Values estimated by a neural network for possibly hypothetical materials

According to ML-r2SCAN+rVV10, Y₂BiO₂ (102) (space group I4/mmm) has a work function φ of 3.55 eV. At the ML-r2SCAN level, the (001) surface of Ta4Si (space group P-1) shows a work function φ of 4.33 eV.